Machine-learning estimates, not calculations

compound; space group; system; theory; result
alpha-Al2O3; R-3c; As on the Al site paired with Li on the Al site (As_Al–Li_Al); ML-estimated HSE; binding energy of the complex (As_Al′′ + Li_Al′′ -> (As_Al-Li_Al)′′′′, isolated defects minus complex) -1.35 eV
GaN; -; Si on the Ga site paired with an interstitial Cr atom (Si_Ga–Cr_i); ML-estimated HSE; binding energy of the complex (Si_Ga• + Cr_i× -> (Si_Ga-Cr_i)•, isolated defects minus complex) 0.25 eV